Ba$_{3}$Al$_{2}$In$_{6}$Co$_{3}$Se$_{18}$ in Fdd2 | ML-r2SCAN, without spin-orbit coupling, over all directions | electron effective mass 6.7 m_e
tetragonal CuInS$_{2}$(101) on a trigonal Mg$_{3}$Sb$_{2}$(0001) substrate | ML-r2SCAN+rVV10 (remark: this method failed a lab check) | work of separation 0.94 J/m²
AgBaInSe$_{3}$ in C222$_{1}$ | ML-DFT (r2SCAN) | electronic permittivity by r2SCAN 6.68
Li$_{15}$Re$_{3}$Si$_{4}$O$_{26}$ in P6$_{3}$/mcm | ML-r2SCAN, without spin-orbit coupling, over all directions | electron effective mass 8.1 m_e
ordered InSb$_{0.125}$As$_{0.875}$ in F-43m, neutral arsenic vacancy defect, As-rich conditions | ML-r2SCAN+rVV10 | formation energy 2.58 eV
SrV$_{2}$O$_{5}$ in P2$_{1}$2$_{1}$2$_{1}$ | ML-r2SCAN+U | estimated band gap 1.27 eV
CsFe7Cu4Cl23 in Pm | ML-r2SCAN+U+rVV10 | electron effective mass 17.9 m_e
a-Al22.8Si13.4Sc2.4La2O42.1N17.2 | ML-hybrid DFT (HSE06) (remark: a learned potential made the glass) | estimated gap with tail states 4.29 eV
Pd$_{12}$YBi$_{3}$ in P4/mmm | ML-DFT (r2SCAN) | plasma frequency 3.10 eV
TeZr$_{2}$O in Pnna, (010) surface | ML-r2SCAN+rVV10 | surface energy 1.01 J/m2
MgWO$_{4}$(−111)–Au(001) interface | ML-r2SCAN+rVV10 (remark: this method failed a lab check) | work of separation 0.53 J/m²
FeC$_{3}$O$_{3}$S in P-1 | ML-HSE06, on the structure from r2SCAN+U | electronic permittivity 3.14